Machine-learning estimates, not calculations

compound & symmetry & case & method & remark & result \\
\hline
3C-SiC & F-43m & vacancy left by a missing C atom directly beside P occupying one Si site & ML-estimated HSE06 & shallow levels aren't counted & transition level for +1/0 relative to the VBM 1.9 eV \\
ferroelectric orthorhombic HfO2 & - & N on O's site next to interstitial Ni & ML-predicted HSE06 & - & charge-conserving binding energy for N_O(0) + Ni_i(+2) → N_O–Ni_i(+2) 0.95 eV \\